Surrogate-model predictions for materials that may not exist (not calculations)

When Rh(111) bonded to C(110) (diamond structure) is calculated with ML-r2SCAN+rVV10 with HSE06 band edges, the Φ_Bn is 4.2 eV.

When N substituting for O (N_O) in orthorhombic CaSnO3 (No. 62) is calculated with ML-r2SCAN with HSE06 band edges (remark: further charges may be stable), the charge-state transition level (1−/0) referenced to the VBM is 2.6 eV.

We ran ML-r²SCAN on trigonal Ta4Zn3SbO13 (No. 162) and found that its high-frequency dielectric constant ε_∞ (r2SCAN) is 6.6.

We ran ML-r2SCAN with HSE06 band edges on C on O's site in Er2(SeO3)3 (P-1) (remark: further charges may be stable; 4f levels left out) and found that its charge-state transition level (0/1+) referenced to the VBM is 2.7 eV.

When the (0001) surface of Sc2NiS (R-3m) is calculated with ML-r²SCAN, the E_surf is 1.1 J/m².

We ran ML-r2SCAN+rVV10 with HSE06 band edges on P-6m2 WC(10-10) on Fm-3m LiF(100) (remark: this method failed a lab check) and found that its Φ_Bn is 5.6 eV.

When the orthorhombic GeSb2ON4 (130) surface (No. 63) is calculated with ML-r²SCAN, the ionisation energy is 5.2 eV.

We ran ML-r2SCAN+rVV10 with HSE06 band edges on NiAl(110)/single-layer α-In2Se3 (tetrahedral In down) (remark: this method failed a lab check) and found that its Φ_Bn is 0.6 eV.

We ran ML-r2SCAN with HSE06 band edges on Tl on the Mg site (Tl_Mg) in monoclinic TlMgVO5 (No. 14) (growth conditions giving the lowest defect formation energy) (remark: further charges may be stable) and found that its ΔH_f (E_F = E_VBM + E_g/2) is 0.0 eV.

We ran ML-r2SCAN+U on orthorhombic K6Nb2Co3Mo2O17 (No. 31) and found that its average electron effective mass is 3 m_e.

When RuO2(110)/single-layer h-BN is calculated with ML-r2SCAN+rVV10, the ideal work of separation (unrelaxed) is 0.4 J/m².

We ran ML-r²SCAN on the monoclinic Ca2CuAs2 (001) surface (No. 12) and found that its vacuum work function is 3.0 eV.

When amorphous In2Ge3Se87S8 is calculated with ML-r²SCAN (remark: a learned potential made the glass), the low-frequency dielectric constant is 8.

When amorphous Ge55Co23Si22 oxynitride with 12% N is calculated with ML-r2SCAN+rVV10 (remark: a learned potential made the glass), the Young modulus is 68 GPa.

When tetragonal ordered Ba2.5Sr2.5SnTe6 (No. 78) is calculated with ML-r2SCAN+rVV10, the valence-band hole effective mass is 1.7 m_e.

We ran ML-r2SCAN+rVV10 on Mg4Pa3Au2Se7S3 (C2/m) and found that its formation energy per atom is -1.4 eV atom⁻¹.

When the (100) surface of Ba3MnFeCu9Bi2 (I4/mmm) is calculated with ML-r2SCAN+rVV10, the vacuum work function is 3.3 eV.

We ran ML-r2SCAN+rVV10 on the monoclinic Ga4La2InTe9 (010) surface (No. 12) and found that its E_surf is 0.4 J/m².

We ran ML-revTPSS on cubic Th3Mg8ScCd3Ag (No. 225) and found that its predicted E_g is 0.0 eV.

When trigonal Ba3SrNb2O9 (No. 164) is calculated with ML-HSE, the optical permittivity ε_opt is 4.1.

When amorphous Ge32As15Te32S21 is calculated with ML-r2SCAN+rVV10 (remark: a learned potential made the glass), the Young modulus is 24 GPa.

We ran ML-HSE on Ho14Be7CdTeS31 (Pnma) and found that its optical permittivity ε_opt is 6.6.

When the CaF2-type FeSi2 (111) surface is calculated with ML-RPBE, the E_ad of H using RPBE is -0.4 eV.

We ran ML-r2SCAN+rVV10 on monoclinic NaInAs (No. 12) and found that its formation energy per atom is -0.5 eV atom⁻¹.

We ran ML-r2SCAN+rVV10 on NdScBr3 (C2/m) and found that its formation energy per atom is -1.7 eV atom⁻¹.

We ran ML-r2SCAN+rVV10 on Fe(110) bonded to Ti-ended Ti2GaC(0001) (211 MAX structure) (remark: this method failed a lab check) and found that its work of separation W_sep is 4.9 J/m².

When the monoclinic CsSr2Cl5 (10-1) surface (No. 11) is calculated with ML-r2SCAN+rVV10, the E_surf is 0.3 J/m².

When trigonal Au3Ga4Al2 (No. 156) is calculated with ML-r²SCAN, the plasma energy is 6.4 eV.

When monoclinic Y2Se2Te (No. 12) is calculated with ML-r²SCAN, the orientation-averaged linear expansion coefficient α(300 K) is 11 ppm/°C.

When monoclinic Rb5Br2F3 (No. 12) is calculated with ML-r2SCAN+rVV10, the average electron effective mass is 0.5 m_e.

We ran ML-r²SCAN on the rhombohedral Hf3As2N2 (0001) surface (No. 166) and found that its vacuum work function is 5.3 eV.

We ran ML-r2SCAN+rVV10 on amorphous Hf92P8 oxide (remark: a learned potential made the glass) and found that its Young modulus is 139 GPa.